Machine-learning estimates, not calculations

We ran estimated r2SCAN+rVV10 on P6/mmm ScB2(11-20) on Pnma Sr2Sn(001) (remark: this method failed a lab check: work of separation) and found that its interfacial work of separation is 1.54 J/m2. We ran estimated r2SCAN+rVV10 on a film of Ni2Si (100) [Pnma] on ThTe (110) [Pm-3m] and found that its interfacial work of separation is 2.95 J/m2. When a film of Pd4S (100) [P-421c] on Ni2Si (001) [Pnma] is calculated with estimated r2SCAN+rVV10, the interfacial work of separation is 4.21 J/m2. When a film of Th (100) [Fm-3m] on GeAsSe (001) [Pnna] is calculated with estimated r2SCAN+rVV10 (remark: this method failed a lab check: work of separation), the interfacial work of separation is 2.51 J/m2. We ran estimated r2SCAN+rVV10 on a film of HoS (100) [Fm-3m] on CuSe2 (101) [Pnnm] and found that its interfacial work of separation is 1.57 J/m2. When a film of Y2C (0001) [R-3m] on ThNi2 (10-10) [P6/mmm] is calculated with estimated r2SCAN+rVV10, the interfacial work of separation is 3.16 J/m2. When a film of Ba2HfS4 (001) [I4/mmm] on BeS (100) [F-43m] is calculated with estimated r2SCAN+rVV10, the interfacial work of separation is 1.36 J/m2. When a film of W5Si3 (110) [I4/mcm] on Ir (111) [Fm-3m] is calculated with estimated r2SCAN+rVV10, the interfacial work of separation is 5.52 J/m2.